However they are worded, all statements below give machine-learned estimates of the named method's results, not calculations or measurements. Some random noise has been added.

Evaluating the relaxed work of adhesion for Pb(001) in contact with Fe2P-type Pd2Si(10-11) across an interface containing 3.5e14 atoms/cm² of C (remark: this method has passed no lab check, and failed one on pairs that react) with ML-r2SCAN+rVV10 gives about 1.5 J/m².
With exchange and correlation described by ML-r2SCAN, the relaxed work of separation for the Ga(010)/rutile-type TiO2(110) stack with 6.1e14 S atoms per square centimetre between the layers (remark: not checked against measurements) is about 0.7 J/m².
For the Ag(111)/baddeleyite-type HfO2(001) stack with 12.0 H atoms per square nanometre between the layers (remark: not checked against measurements), ML-r2SCAN gives the interfacial work of separation as 0.1 J/m2.
We report the ML-r2SCAN+rVV10 relaxed film-substrate work of separation for Pt(001) deposited over O impurities at 4.8e14 cm⁻² on Li-ended LiAlO2(101) (γ-LiAlO2 structure) (remark: this method failed a lab check: a work of adhesion's change between two substrates) as about 1.0 J/m2.
We consider a film of TiN(001) on Zr-ended ZrB2(0001) (aluminium diboride structure) with B at 12.5 atoms per nm² at the interface (remark: not checked against measurements), for which the ML-r2SCAN relaxed separation work (lower of the values for leaving the impurity on the film or on the substrate) is 2.79 J/m2.
For the work of separation for an interface holding F at a dose of 4.1e14 cm^-2 between TiAl(101) and HfO2(110) (polar orthorhombic hafnia structure) (remark: not checked against measurements), the ML-r2SCAN value is about 1.1 J/m².
Density functional theory with ML-r2SCAN+rVV10 puts the relaxed separation energy per unit area for the Rh(111)/Pt-ended delafossite-type PtCoO2(0001) boundary decorated with 8.3 atoms of N per square nanometre (remark: this method has passed no lab check, and failed one on pairs that react) at 4.1 J/m2.
Note that the ML-r2SCAN+rVV10 interfacial work of separation for Sn(100) in contact with rock salt-type NbN(001) across an interface containing Al at an areal density of 5.2 nm^-2 (remark: this method has passed no lab check, and failed one on pairs that react) is about 1.5 J/m².
Density functional theory with ML-r2SCAN+rVV10 puts the relaxed separation work (lower of the values for leaving the impurity on the film or on the substrate) for Au(001) in contact with SiO2(110) (rutile structure) across an interface containing a sheet density of 9.5e14 H atoms per cm² (remark: this method failed a lab check: a work of adhesion's change between two substrates) at about 0.3 J/m².
The short answer is that the ML-r2SCAN+rVV10 relaxed adhesion energy (work per area to split the interface, minimized over which surface keeps the impurity) for rock salt-type NaCl(001) covered first with 9.7 O atoms per square nanometre and then with Cr(110) (remark: this method failed a lab check: a work of adhesion's change between two substrates) is 0.68 J/m².
We report the ML-r2SCAN work of separation (relaxed separated slabs minus the joined interface, per unit area, with the impurity on its preferred side) for the Au(111)/wolframite-type MgWO4(010) junction incorporating an amount of H equivalent to 1/3 ML (remark: not checked against measurements) as 0.0 J/m².
Our ML-r2SCAN+rVV10 estimate of the relaxed work of separation (impurity left on the energetically preferred surface) for Nb(110) in contact with Ta-ended Ta2B(001) (CuAl2 structure) across an interface containing 4.5 atoms/nm² of B (remark: this method has passed no lab check, and failed one on pairs that react) is about 4.7 J/m2.
Result for the Ni(111)-on-Hf-ended SrHfO3(101) (orthorhombic perovskite structure) interface carrying Cl at an areal density of 13.6 nm^-2 (remark: this method failed a lab check: a work of adhesion's change between two substrates), ML-r2SCAN+rVV10 level, relaxed work of separation (impurity left on the energetically preferred surface): 1.0 J/m2.
The interfacial work of separation for the Ag(001)/Ta-ended 211 MAX-type Ta2AlC(0001) junction incorporating 3.1 atoms/nm² of N (remark: this method has passed no lab check, and failed one on pairs that react), according to ML-r2SCAN+rVV10, is 2.24 J/m².
The ML-r2SCAN+rVV10 functional places the relaxed work of separation (impurity left on the energetically preferred surface) for W(110) bonded to V-ended A15-type V3Si(001) with H at 12.6 atoms per nm² in between (remark: this method has passed no lab check, and failed one on pairs that react) at 3.34 J/m2.
Next is monoclinic tungsten trioxide-type WO3(010) covered first with Mg at 8.1 atoms per nm² and then with Rh(111) (remark: this method failed a lab check: a work of adhesion's change between two substrates), where ML-r2SCAN+rVV10 puts the work of separation at 2.19 J/m2.
This section concerns the Sn(100)/delafossite-type PdCoO2(01-12) stack with 1.4e15 atoms/cm² of O between the layers (remark: this method has passed no lab check, and failed one on pairs that react), whose interfacial work of separation in ML-r2SCAN+rVV10 is about 1.32 J/m².
Going by ML-r2SCAN, the relaxed film-substrate work of separation for the Sn(100)/ZrO2(001) (tetragonal zirconia structure) interface after the addition of 3.5e14 F atoms per square centimetre (remark: not checked against measurements) should be about 0.9 J/m².
